1. C4H4CuP3O3 (Pnma): ML-r²SCAN+rVV10 electron effective mass 2.3 mₑ
2. BL MnI2: ML-r²SCAN+rVV10 (remark: this method failed a lab check) energy per unit area required to separate the layers 0.20 J/m²
3. monolayer GaSe on NbS2: ML-r²SCAN+rVV10 energy per unit area to separate the interface into unrelaxed slabs 0.3 J/m²
4. NaAu3TiO4 (P-43m): ML-r²SCAN+rVV10 effective mass (holes) 1.1 mₑ
5. β-Al1.25In0.5Ga0.25O3/β-Al0.75Ga1.25O3 on β-Al1.25In0.25Ga0.5O3(010): an ML model of a dielectric-dependent hybrid + spin-orbit coupling (remark: this method failed a lab check) valence band offset Ev(β-Al1.25In0.5Ga0.25O3) − Ev(β-Al0.75Ga1.25O3) -0.1 eV
6. hexagonal C(0001)/cubic Lu2O3(110): ML-r²SCAN+rVV10 with HSE06 band edges (remark: this method failed a lab check) n-type Schottky barrier 4.1 eV
7. amorphous Ti53Ta30Y17 oxide: ML-r²SCAN+rVV10 (remark: a learned potential made the glass) Young's modulus E 111 GPa
8. film of GdB2 on H-terminated diamond(100): ML-r²SCAN with HSE06 band edges (remark: this method failed a lab check; 4f levels left out) n-type Schottky barrier 3.8 eV
9. (112)-oriented Sr11Ta4Sb3P10 surface (P-4m2): ML-r²SCAN+rVV10 work function φ 3.0 eV
10. interface of In0.4375Ga0.5625P0.1875Sb0.8125 with InxAl1−xAs (x = 0.75) on GaSb(001): ML-HSE06 + spin-orbit coupling (remark: this method failed a lab check) conduction band offset Ec(In0.75Al0.25As) − Ec(In0.4375Ga0.5625P0.1875Sb0.8125) -0.3 eV
11. CuAu(101) on an Al2SiO5(001) substrate: ML-r²SCAN+rVV10 with HSE06 band edges n-type Schottky barrier 3.9 eV
12. AgCuCdSiTe4 (I-4), Cd-site Li: ML-HSE (remark: further charges may be stable) E(0/-) - E_VBM 0.0 eV